Rough figures, taken from calculations and perturbed at random

formula  space group  case  theory  remark  double donor level (+/2+) above Ev [eV]
HfO2  Pca2_1  complex of a La substitutional on Hf and a Zr substitutional on Hf  approximate HSE06  the host may rearrange around La_Hf–Zr_Hf(+1); the host may rearrange around La_Hf–Zr_Hf(+2)  0.93